Estimated by a model fitted to DFT

- R-3c Ni3C(11-23) on P63/mmc Mg(10-11): ML-predicted r2SCAN+rVV10 ideal work of separation (W_sep) 3.03 J m⁻²
- Co2MnSn(111) [Fm-3m]/ZrO2(001) [P42/nmc]: ML-predicted r2SCAN+rVV10 (remark: this method failed a lab check: work of separation) ideal work of separation (W_sep) 2.01 J m⁻²
- Pnma MoO3(100) on Pna21 ZnGeN2(010): ML-predicted r2SCAN+rVV10 ideal work of separation (W_sep) 0.86 J m⁻²
- Al(111) [Fm-3m]/SrHg(100) [Pm-3m]: ML-predicted r2SCAN+rVV10 ideal work of separation (W_sep) 1.49 J m⁻²
- CaZn2As2(0001) [P-3m1]/InN(0001)B [P63mc]: ML-predicted r2SCAN+rVV10 ideal work of separation (W_sep) 2 J m⁻²
- P-3m1 Ta2C(01-11) on P63/mmc Zr(10-11): ML-predicted r2SCAN+rVV10 ideal work of separation (W_sep) 4.48 J m⁻²
- AlP(100) [F-43m]/Ge(110) [Fd-3m]: ML-predicted r2SCAN+rVV10 ideal work of separation (W_sep) 1.84 J m⁻²
- Nb2GaC(10-10) [P63/mmc]/TiRu(110) [Pm-3m]: ML-predicted r2SCAN+rVV10 ideal work of separation (W_sep) 2.77 J m⁻²
- SrPd2(100) [Fd-3m]/Pt(110) [Fm-3m]: ML-predicted r2SCAN+rVV10 ideal work of separation (W_sep) 3.47 J m⁻²
- P63/mmc Tc(10-10) on F-43m ZnS(100): ML-predicted r2SCAN+rVV10 (remark: this method failed a lab check: work of separation) ideal work of separation (W_sep) 2.5 J m⁻²
- MoB2(10-14) [R-3m]/LiZn(100) [Fd-3m]: ML-predicted r2SCAN+rVV10 ideal work of separation (W_sep) 2.39 J m⁻²
- P-6m2 GaSe(0001) on P63mc ZnS(0001)A: ML-predicted r2SCAN+rVV10 ideal work of separation (W_sep) 0.12 J m⁻²
- Ag(110) [Fm-3m]/ScB2(11-20) [P6/mmm]: ML-predicted r2SCAN+rVV10 ideal work of separation (W_sep) 2.24 J m⁻²
- NiB(010) [Cmcm]/Pr(0001) [P63/mmc]: ML-predicted r2SCAN+rVV10 ideal work of separation (W_sep) 2.84 J m⁻²
- SrN6(001) [Fddd]/CaSe(100) [Fm-3m]: ML-predicted r2SCAN+rVV10 ideal work of separation (W_sep) 0.45 J m⁻²
- Fe(111) [Im-3m]/Ir(111) [Fm-3m]: ML-predicted r2SCAN+rVV10 ideal work of separation (W_sep) 4.59 J m⁻²
- CuRhO2(10-11) [R-3m]/SnSe(111) [Cmcm]: ML-predicted r2SCAN+rVV10 ideal work of separation (W_sep) 1.4 J m⁻²
- I4/mmm Sr4P2O(101) on I222 Ag2BaSnSe4(010): ML-predicted r2SCAN+rVV10 ideal work of separation (W_sep) 0.65 J m⁻²
- CoPt(101) [P4/mmm]/GaP(111)A [F-43m]: ML-predicted r2SCAN+rVV10 (remark: this method failed a lab check: work of separation) ideal work of separation (W_sep) 2.13 J m⁻²
- P4/mmm MnAl(201) on Pm-3n V3Ge(110): ML-predicted r2SCAN+rVV10 ideal work of separation (W_sep) 4.57 J m⁻²
- WN(10-12) [P-6m2]/NdZn(100) [Pm-3m]: ML-predicted r2SCAN+rVV10 ideal work of separation (W_sep) 3.76 J m⁻²
- Mg4Nb2O9(0001) [P-3c1]/ZnSiO3(100) [C2/c]: ML-predicted r2SCAN+rVV10 ideal work of separation (W_sep) 1.93 J m⁻²
- C2/m CuAl(001) on Pm-3m TmMg(100): ML-predicted r2SCAN+rVV10 ideal work of separation (W_sep) 3.21 J m⁻²
- Cs(100) [Im-3m]/Sc2C(0001) [P-3m1]: ML-predicted r2SCAN+rVV10 ideal work of separation (W_sep) 0.64 J m⁻²
- Pm-3m LuMg(110) on P6/mmm CoSn(20-21): ML-predicted r2SCAN+rVV10 ideal work of separation (W_sep) 2.71 J m⁻²
- Ba2Nb5O9(001) [P4/mmm]/Cu2ZnGeS4(110) [I-42m]: ML-predicted r2SCAN+rVV10 (remark: this method failed a lab check: work of separation) ideal work of separation (W_sep) 0.97 J m⁻²
- Pd(110) [Fm-3m]/NaRhO2(10-14) [R-3m]: ML-predicted r2SCAN+rVV10 (remark: this method failed a lab check: work of separation) ideal work of separation (W_sep) 1.77 J m⁻²
- P63/mmc Tm(10-10) on P63mc GaN(11-20): ML-predicted r2SCAN+rVV10 (remark: this method failed a lab check: work of separation) ideal work of separation (W_sep) 3.19 J m⁻²
- LaZn(111) [Pm-3m]/Os(10-10) [P63/mmc]: ML-predicted r2SCAN+rVV10 ideal work of separation (W_sep) 3.77 J m⁻²
- Hf3AlN(021) [Cmcm]/Al(110) [Fm-3m]: ML-predicted r2SCAN+rVV10 ideal work of separation (W_sep) 2.84 J m⁻²
- Rh(111) on W2C(111) (ζ-Fe2N structure): ML-predicted r2SCAN+rVV10 (remark: this method has passed no lab check, and failed one on pairs that react) separation work 4.45 J m⁻²
- Nb3Si(100) [P42/n]/Pd4Se(001) [P-421c]: ML-predicted r2SCAN+rVV10 ideal work of separation (W_sep) 4.86 J m⁻²